Properties predicted by machine learning for known or invented materials:

Calculations on amorphous Ta0.56H0.34Co0.1 (2.505 g/cc) with ML-r2SCAN+rVV10 (remark: a learned potential made the glass) yield a Young's modulus of 210 GPa.
With ML-r2SCAN+rVV10, we obtain for amorphous Sn83In17 oxide (remark: a learned potential made the glass) a Young's modulus of 126 GPa.
With ML-r2SCAN+rVV10, we obtain for amorphous Sb0.5As0.31Ga0.19 (remark: a learned potential made the glass) a Young's modulus of 40.8 GPa.
Calculations on amorphous Al82Pb18 oxide with ML-r2SCAN+rVV10 (remark: a learned potential made the glass) yield a Young's modulus of 103 GPa.
Calculations on amorphous In0.68Si0.2Zn0.12O1.54 with ML-r2SCAN+rVV10 (remark: a learned potential made the glass) yield a Young's modulus of 98 GPa.
With ML-r2SCAN+rVV10, we obtain for amorphous Y0.49Ta0.37Si0.14O1.94 (remark: a learned potential made the glass) a Young's modulus of 102 GPa.
With ML-r2SCAN, we obtain for Ni0.43Al0.3Zr0.27 glass (remark: a learned potential made the glass; the modulus is about 15% above a fully relaxed glass's) a Young's modulus of 117 GPa.
With ML-r2SCAN, we obtain for Fe0.67Ba0.18P0.15 glass (remark: a learned potential made the glass; the modulus is about 15% above a fully relaxed glass's) a Young's modulus of 60 GPa.
Calculations on amorphous SiNH (atomic ratio Si:N:H = 30:52:18, 2.407 g/cc) with ML-r2SCAN+rVV10 (remark: a learned potential made the glass) yield a Young's modulus of 166 GPa.
With ML-r2SCAN+rVV10, we obtain for amorphous As44S56 (remark: a learned potential made the glass) a Young's modulus of 14.9 GPa.
With ML-r2SCAN+rVV10, we obtain for amorphous Nb0.52Te0.41Ti0.07O2.26 (remark: a learned potential made the glass) a Young's modulus of 61 GPa.
With ML-r2SCAN+rVV10, we obtain for amorphous Se0.48Ge0.3Si0.22 (remark: a learned potential made the glass) a Young's modulus of 30.2 GPa.